ML-DFT-r2SCAN gives cubic CGaMn2Ta3 [Fd-3m, no. 227] a resistivity ρ at 300 K of 144 μΩ·cm.